Approximate values: calculated results with some random noise added.

Note that the approximate r2SCAN (VASP, relaxed) ΔSBH for electrons for the As-for-Ge substitution on the amorphous side of the Ti₀.₅₀(Si,Ge)0.50/Si₀.₅Ge₀.₅ junction (sample 1, site 1, local environment: 1 Ti, 3 Ge, 1 Si) is about -0.2 eV.
For the 2D migration barrier in the (0 0 1) plane for diffusion of interstitial P in hexagonal boron nitride (q = +1, unpaired electrons: 2), the approximate HSE06 value is 0.35 eV.
Density functional theory with approximate HSE06 puts the binding energy of the complex (neutral pair from neutral constituents, positive means attraction) for the Hf_{Al}–Hᵢ center in aluminum nitride at 3.88 eV.
Density functional theory with approximate r2SCAN+rVV10 with HSE06 band edges puts the valence-band edge of ZrNCl above that of CH for a vertical CH/ZrNCl heterostructure of monolayers (remark: unreliable, as it has next to no gap; this method failed a lab check: barrier for holes) at -1.3 eV.
In approximate r2SCAN, the (0/-1) thermodynamic transition level above the valence band edge associated with the Sc_{Al}–Sc_{Al} center in aluminum nitride is 4.86 eV.
Approximate PBE0 (0/-2) thermodynamic transition level above the valence band edge for the F_{O}–Y_{Ge} center in alpha-quartz germanium dioxide (P3₁21, trigonal): about 5.46 eV.
What does approximate HSE06 give for the binding energy of the complex (neutral pair from neutral constituents, positive means attraction) of the Te_{As}–Vac_{Al} center in aluminum arsenide (remark: v_Al can rearrange into a lower defect)? 2.9 eV.
Result for Al_Si at the a-Ti₀.₅₀(Si,Ge)0.50/Si₀.₅Ge₀.₅ contact (sample 14, plane 4, site 1, neighbours: 2 Ge, 2 Si), approximate r2SCAN (VASP, unrelaxed, k points: 4) level, ΔSBH for electrons: about 0.76 eV.
This section concerns the Vac_{O}–Hᵢ center in zircon (ZrSiO₄) (remark: the atom fills the vacancy), whose binding energy of the complex ((Vac_{O}–Hᵢ)• from Vac_{O}× + Hᵢ•, positive means attraction) in approximate HSE06 is 2.06 eV.
Within the approximate r2SCAN approximation, the E_seg at the most stable site for Ti in the Ru matrix (T = 650 K) takes the value -0.5 eV.
Note that the approximate r2SCAN activation energy for diffusion for migration of the Al_{Nb}–Vac_{Nb} pair in niobium is 2.92 eV.
As for migration of the Al_{B}–Vac_{B} pair in zinc-blende boron nitride (q = -3), the highest transition-state energy among solute hops with approximate r2SCAN comes out at 0.71 eV.
Our approximate HSE06 estimate of the binding energy of the complex (Fermi level in the middle of the gap, positive means attraction) for the Vac_{Zr}–Hᵢ center in monoclinic ordered Hf₀.₅Zr₀.₅O₂ (Pc, monoclinic, ordered alloy) (remark: v_Zr can rearrange into a lower defect) is 1.94 eV.
Next is 1L-Bi₂Te₃ contacted by Y(0001) (remark: the sheet didn't stay whole), where approximate r2SCAN+rVV10 puts the rigid work of separation at 3.5 J m⁻².
The metastable (+1/0) thermodynamic transition level above the valence band edge that approximate r2SCAN assigns to the F_{O}–Si_{La} center in hexagonal lanthanum oxide is 3.72 eV.
For an interfacial Zn impurity occupying the Al, Ga or In site in the In₀.₅Al₀.₅As-on-In₀.₅Ga₀.₅As(001) heterostructure (1.44 × 10¹⁴ atoms per square centimeter), the bulk-to-interface segregation energy ΔE_seg (In₀.₅Al₀.₅As bulk reference) at the approximate HSE06 level of theory is -0.15 eV.
